Estimated by a model fitted to DFT

Calculations on interstitial Mg atoms [+2] in 4H-SiC with estimated r2SCAN yield a migration energy of 2.46 eV.
With surrogate r2SCAN, we obtain for Lu migration by the interstitial mechanism in BAs (F-43m) (zinc-blende, charge +1) a migration barrier of 1.74 eV.
With ML-predicted r2SCAN, we obtain for the +5 state of the As interstitial in rhombohedral YOF a rate-limiting migration barrier of 2.16 eV.
Calculations on vacancy-assisted Sr on Ca sites (with V_Ca) [-2] in CaF2 (Fm-3m) (fluorite-type) with ML-estimated r2SCAN yield an activation energy for migration of 2.59 eV.
Calculations on diffusing As interstitials, q = +5 in HfO2 (P21/c) (monoclinic) with ML-predicted HSE06 yield a diffusion barrier of 2.83 eV.
With ML-r2SCAN, we obtain for Y_i, q = +3 in C (Fd-3m) (diamond-cubic) a rate-limiting migration barrier of 2.78 eV.
With ML-estimated r2SCAN, we obtain for Ga-site Mn with an adjacent Ga vacancy in the -2 charge state in Ga2O3 (β-phase) an energy barrier for diffusion (excluding formation) of 2.3 eV.
With ML-HSE06, we obtain for Sb migration by the interstitial mechanism in Sc2O3 (Ia-3) (bixbyite, charge -1) a migration barrier of 1.22 eV.